Properties of SbPb2F9
ML-estimated high-frequency dielectric constant: 2.70
Note that the room-temperature ML-estimated ε_∞ of Cs0.85Rb0.15SbS2 is 6.2.